According to ML-r2SCAN + SOC, Ta3TeBr4Cl3 in P2 has a conduction band spin-splitting energy of 11.1 meV.

At the ML-r2SCAN + SOC level, C$_{15}$H$_{11}$PO$_4$S in No. 2 shows a conduction band spin-splitting energy of 0.0 meV.

According to ML-r2SCAN + SOC, CaCo$_2$Si$_3$O$_{10}$ in No. 227 has a conduction band spin-splitting energy of 0.0 meV.

At the ML-r2SCAN + SOC level, K$_2$NaIrBr$_6$ in No. 164 shows a conduction band spin-splitting energy of 0.0 meV.

According to ML-r2SCAN + SOC, Si$_4$Ag$_{12}$Te$_3$Se$_9$O$_2$ in No. 81 has a conduction band spin-splitting energy of 0.0 meV.

At the ML-r2SCAN + SOC level, C$_{19}$H$_{16}$FeOS in No. 1 shows a conduction band spin-splitting energy of 0.1 meV.

At the ML-r2SCAN + SOC level, Fr$_3$Sb$_2$Br$_9$ in No. 164 shows a conduction band spin-splitting energy of 0.0 meV.

According to ML-r2SCAN + SOC, ZnGeSiO$_5$ in No. 54 has a conduction band spin-splitting energy of 0.0 meV.

According to ML-r2SCAN + SOC, LiK3(NO3)4 in P21 has a conduction band spin-splitting energy of 0.0 meV.

At the ML-r2SCAN + SOC level, K$_3$TlAc$_2$Se$_6$ in No. 12 shows a conduction band spin-splitting energy of 0.0 meV.

At the ML-r2SCAN + SOC level, KTlGa$_2$Cl$_8$ in No. 148 shows a conduction band spin-splitting energy of 0.0 meV.

At the ML-r2SCAN + SOC level, K$_4$Ag$_3$Te$_3$I$_9$ in No. 87 shows a conduction band spin-splitting energy of 0.0 meV.

According to ML-r2SCAN + SOC, Ra$_2$PdO$_2$Br$_2$ in No. 12 has a conduction band spin-splitting energy of 0.0 meV.

At the ML-r2SCAN + SOC level, RuSeO in No. 31 shows a conduction band spin-splitting energy of 9.3 meV.

According to ML-r2SCAN + SOC, Fr$_2$RbZrSF$_5$ in No. 107 has a conduction band spin-splitting energy of 0.0 meV.

According to ML-r2SCAN + SOC, SrRb$_2$PbF$_6$ in No. 8 has a conduction band spin-splitting energy of 72.6 meV.